{"compound": "Bi2WO6", "space_group": "Aea2", "system": "(113) surface", "method": "ML-DFT-r2SCAN", "ionization energy [eV]": 6.74}
{"compound": "Hf7TiO16", "space_group": "P-42m", "system": "(212) surface", "method": "ML-DFT-r2SCAN", "ionization energy [eV]": 7.00}
{"compound": "(100)-oriented monoclinic MgMoN2 surface", "space_group": "P2/c", "method": "ML-DFT-r2SCAN", "ionization energy [eV]": 2.87}
{"compound": "CdMn4S5", "space_group": "C2", "system": "(021) surface", "method": "ML-r2SCAN+rVV10", "ionization energy [eV]": 5.88}
{"compound": "(201)-oriented monoclinic NbAlSe3S surface", "space_group": "C2", "method": "ML-r2SCAN+rVV10", "ionization energy [eV]": 6.03}
{"compound": "(010)-oriented monoclinic Li2ZnSiO4 surface", "space_group": "Pc", "method": "ML-DFT-r2SCAN", "ionization energy [eV]": 6.29}
{"compound": "(001)-oriented triclinic Cd3Re8Se16 surface", "space_group": "P-1", "method": "ML-r2SCAN+rVV10", "ionization energy [eV]": 5.01}
{"compound": "Na2(H2O2)(PF6)2", "space_group": "P-1", "system": "(001) surface", "method": "ML-r2SCAN+rVV10", "ionization energy [eV]": 8.63}
{"compound": "(011)-oriented monoclinic Be(IO3)2·H2O surface", "space_group": "P21/c", "method": "ML-DFT-r2SCAN", "ionization energy [eV]": 7.23}
{"compound": "SrSnF4", "space_group": "P4/nmm", "system": "(001) surface", "method": "ML-DFT-r2SCAN", "ionization energy [eV]": 6.11}
{"compound": "MgCdGe2As4", "space_group": "I-4", "system": "(114) surface", "method": "ML-DFT-r2SCAN", "ionization energy [eV]": 5.22}
{"compound": "PbB5O7F3", "space_group": "Cmc21", "system": "(130) surface", "method": "ML-DFT-r2SCAN", "ionization energy [eV]": 7.64}
{"compound": "(010)-oriented orthorhombic Ga2MoO6 surface", "space_group": "Pbcn", "method": "ML-r2SCAN+U", "ionization energy [eV]": 7.82}
{"compound": "(0001)-oriented rhombohedral BiInSnGeTe6 surface", "space_group": "R3", "method": "ML-DFT-r2SCAN", "ionization energy [eV]": 5.40}
{"compound": "AlIn3Hg2Se8", "space_group": "Pna21", "system": "(111) surface", "method": "ML-DFT-r2SCAN", "ionization energy [eV]": 5.77}
{"compound": "(100)-oriented orthorhombic Na2LiMnF5 surface", "space_group": "Ima2", "method": "ML-r2SCAN+U", "ionization energy [eV]": 4.60}
{"compound": "(110)-oriented monoclinic BeSb2 surface", "space_group": "C2/c", "method": "ML-DFT-r2SCAN", "ionization energy [eV]": 4.65}
{"compound": "Cs3Ga10BAs10P2", "space_group": "P-1", "system": "(101) surface", "method": "ML-DFT-r2SCAN", "ionization energy [eV]": 4.00}
{"compound": "Y4In2Te6S3", "space_group": "R-3m", "system": "(0001) surface", "method": "ML-r2SCAN+rVV10", "ionization energy [eV]": 5.95}
{"compound": "(110)-oriented tetragonal Li2TlAlTe4 surface", "space_group": "I-4", "method": "ML-r2SCAN+rVV10", "ionization energy [eV]": 5.65}
{"compound": "(310)-oriented tetragonal K5S3 surface", "space_group": "I4/m", "method": "ML-DFT-r2SCAN", "ionization energy [eV]": 2.69}
{"compound": "(11-26)-oriented rhombohedral AgTa3O8 surface", "space_group": "R3c", "method": "ML-DFT-r2SCAN", "ionization energy [eV]": 6.82}
{"compound": "(102)-oriented monoclinic LaBiMgSiO6 surface", "space_group": "P21", "method": "ML-DFT-r2SCAN", "ionization energy [eV]": 5.71}
{"compound": "Na4MgWO6", "space_group": "P-1", "system": "(12-1) surface", "method": "ML-DFT-r2SCAN", "ionization energy [eV]": 4.48}